Ca6Ag3As5 possesses an ML-estimated bandgap of 0.66 eV. W0.9Mo0.1O3 is associated with an ML-estimated bandgap of 3.2 electronvolts.